Predictions of a model fitted to DFT for possibly hypothetical materials:

At the ML-r²SCAN level, Ge$_6$NiTi in P$\bar{6}$m2 shows a predicted energy band gap of 0.00 eV.

At the ML-r²SCAN level, Ru$_2$B (ruthenium boride) in P2$_1$/m shows a predicted energy band gap of 0.00 eV.